Properties predicted by machine learning for possibly hypothetical materials (not simulated directly):

Calculations on Ag3Bi2IrS6 (P-1, No. 2) with ML-r2SCAN+rVV10 yield a bulk modulus B of 58 GPa. Calculations on amorphous Si12Te50Se38 with ML-r2SCAN+rVV10 (remark: a learned potential made the glass) yield a density of 4.76 g/cc. Calculations on Ti6InRh (P-6m2, No. 187) with ML-r2SCAN yield a shear modulus G of 40.4 GPa. With ML-r2SCAN+rVV10, we obtain for LaTaON2 (Imma, No. 74) an electron band mass of 0.41 mₑ. Calculations on NaTmZrSe4 (P2/c, No. 13) with ML-r2SCAN+rVV10 (remark: 4f levels left out) yield a predicted band gap Eg of 1.30 eV. With ML-HSE06+SOC, we obtain for the AlSb0.9375As0.0625–Mg0.875Cd0.125Te heterointerface, coherently strained to (110)-oriented InP (remark: this method failed a lab check) a conduction band step from AlAs0.0625Sb0.9375 to Cd0.125Mg0.875Te of 0.09 eV. With ML-r2SCAN with HSE06's shift, we obtain for amorphous (SiO2)0.587(K2O)0.25(HfO2)0.163 (remark: a learned potential made the glass; this method failed a lab check) a predicted Tauc bandgap Eg of 5.90 eV. With ML-r2SCAN, we obtain for the interface between NiB and InAs(110) an interfacial energy of 0.95 J m⁻². With ML-r2SCAN+rVV10, we obtain for a Gd3BiO3(001) (C2/m)/Bi2TeO6(110) (Cmce) junction (remark: this method failed a lab check) a W_sep of 2.55 J m⁻². Calculations on Rh on SiGe(110) with ML-r2SCAN yield an interfacial energy of -3.31 J m⁻². With ML-HSE06+SOC, we obtain for the Al0.75Ga0.25As0.5625Sb0.4375–AlSb0.625As0.375 heterointerface, coherently strained to (001)-oriented InP (remark: this method failed a lab check) a conduction band step from Al0.75Ga0.25As0.5625Sb0.4375 to AlAs0.375Sb0.625 of -0.06 eV. Calculations on a Se atom occupying a P lattice site (Se_P) in K3BP2 (C2/c, No. 15) with ML-HSE06 (remark: further charges may be stable) yield a charge-state transition level (0/+) referenced to the VBM of 1.79 eV. Calculations on the (110) facet of post-perovskite ZnGeO3 (from the bulk band edges) with ML-r2SCAN+U yield an ionization potential (IP) of 7.68 eV. With ML-HSE06, we obtain for Li7Ti2IrO8 (Pmma, No. 51) a predicted band gap Eg of 1.81 eV. Calculations on amorphous As37Sb28S35 with ML-HSE06 (remark: a learned potential made the glass) yield a predicted electronic gap not counting tail states of 1.79 eV. With ML-r2SCAN+rVV10, we obtain for amorphous Nb32Si17H51 (mass density 2.086 g cm⁻³) (remark: a learned potential made the glass) an E of 131 GPa.